Values estimated by a neural network (not simulated directly).

Sn(100)/1L Sb₂Te₃ contact by ML-r2SCAN+rVV10 with HSE06 band edges (remark: this method failed a lab check) => Schottky barrier height for electrons -0.14 eV
Bi(0001)/1L InSe contact by ML-r2SCAN+rVV10 with HSE06 band edges (remark: this method failed a lab check) => Schottky barrier height for electrons 0.26 eV
Ru(101̄0)/1L WSi₂N₄ contact by ML-r2SCAN+rVV10 with HSE06 band edges (remark: this method failed a lab check) => Schottky barrier height for electrons 0.64 eV
Mo(110)/1L HfSe₂ contact by ML-r2SCAN+rVV10 with HSE06 band edges (remark: this method failed a lab check) => Schottky barrier height for electrons 0.22 eV